Surrogate-model predictions for known or invented materials (not calculations).

amorphous Hf24.9Ga10.2O65 was studied in ML-r2SCAN+rVV10 (remark: a learned potential made the glass), where its dens. equals 8.42 g/cm^3.
amorphous W11.1P10.2Ga7.9O70.8 was studied in ML-r2SCAN+rVV10 (remark: a learned potential made the glass), where its dens. equals 4.22 g/cm^3.
Within ML-r2SCAN+rVV10, amorphous SbPTeS (atomic ratio Sb:P:Te:S = 45:18:19:18) (remark: a learned potential made the glass) is found to have a dens. of 5.10 g/cm^3.
Within ML-r2SCAN+rVV10, amorphous AsTe3 (remark: a learned potential made the glass) is found to have a dens. of 5.53 g/cm^3.
Within ML-r²SCAN, amorphous FeTaBP (atomic ratio Fe:Ta:B:P = 31:3:19:47) (remark: a learned potential made the glass) is found to have a dens. of 5.51 g/cm^3.
amorphous Y29.4Ti8.8O61.8 was studied in ML-r2SCAN+rVV10 (remark: a learned potential made the glass), where its dens. equals 4.93 g/cm^3.
Within ML-r2SCAN+rVV10, amorphous Si73La21Ni6 oxide (remark: a learned potential made the glass) is found to have a dens. of 3.38 g/cm^3.
amorphous Al33.6B6.4O60 was studied in ML-r2SCAN+rVV10 (remark: a learned potential made the glass), where its dens. equals 3.01 g/cm^3.
Within ML-r2SCAN+rVV10, amorphous Si63P20S17 (remark: a learned potential made the glass) is found to have a dens. of 2.78 g/cm^3.
amorphous Hf41Si21Ti21Nb17 oxide was studied in ML-r2SCAN+rVV10 (remark: a learned potential made the glass), where its dens. equals 5.85 g/cm^3.
Within ML-r2SCAN+rVV10, amorphous SnSiSe (atomic ratio Sn:Si:Se = 10:11:79) (remark: a learned potential made the glass) is found to have a dens. of 4.16 g/cm^3.
amorphous Ta23.7Sc3.6Nb2.4O70.4 was studied in ML-r2SCAN+rVV10 (remark: a learned potential made the glass), where its dens. equals 7.00 g/cm^3.